Surrogate-model predictions

A single B atom replacing Hf next to the Ti_Hf substitutional defect in o-HfO2 [Pca21] was studied in ML-HSE06, where its E_B (neutral) equals 0.38 eV. A pair made of an Au-for-C substitution and a vanadium-for-Si substitution in 4H-SiC was studied in ML-estimated HSE06, where its binding energy (positive if they attract) (Au_C(0) + vanadium_Si(0) → Au_C–vanadium_Si(0)) equals 1.82 eV.